Estimates, from a fitted model

Columns: ML-estimated C11 [GPa]; ML-estimated characteristic Debye temperature [K]
NiPb2F6: 110 267
KNiH3 (P63/mmc): 77 368
Y4MnZn6Ga6Pd4: 150 285
TiAlAs: 180 425
BeCd2SiO5: 200 442